the SrZrO3/SrSnO3 heterojunction on SrSnO3(001) was studied in an ML model of a dielectric-dependent hybrid+SOC (remark: this method failed a lab check), where its conduction band discontinuity ΔEc (positive if higher in SrSnO3) equals -1.79 eV.